{"compound": "PtInAl4", "space_group": "I41/amd, tetragonal", "method": "ML-r²SCAN", "ħω_p [eV]": 5.9}
{"compound": "BaCu2NiF6", "space_group": "P21/c", "method": "ML-r²SCAN+U", "E_f [eV per atom]": -2.4}
{"compound": "cubic TiN (100)/rhombohedral MgPSe3 (0001) Schottky contact", "method": "ML-r²SCAN+rVV10 with HSE06 band edges", "remark": "this method failed a lab check", "n-SBH [eV]": 0.5}
{"compound": "β-Ga2O3/β-Al1.5In0.5O3 on β-Al0.75Ga1.25O3(−201)", "method": "an ML model of a dielectric-dependent hybrid + SOC", "remark": "this method failed a lab check", "valence band offset (β-Ga2O3 relative to β-Al1.5In0.5O3) [eV]": 0.0}